Calculated results with some random noise added

[approximate HSE06] HfZrO4 (Pc), Al on the Zr site next to W at a Hf site, an ordered alloy: energy of the 0/-1 transition below the conduction band bottom = 1.82 eV
[approximate HSE06] β-Ga2O3 (C2/m), Al_Ga substitutional defect as a nearest neighbour of substitutional Be on the Ga site: 0/-1 transition level relative to the CBM (downward) = 3.02 eV
[approximate HSE06] cubic Y2O3, Zr on Y's site next to a vacancy of O: -1/-2 level below the conduction band minimum = 0.56 eV
[approximate HSE06] β-Si3N4 (P63/m), N vacancy as a nearest neighbour of C substituting for Si (remark: C_Si–v_N can rearrange into a lower defect): distance of the -1/-2 level below the conduction band = 2 eV